Within ML-r2SCAN+rVV10 with HSE06 band edges, a Pd (001) coating on ScN (001) is found to have an electron barrier of 0.22 eV.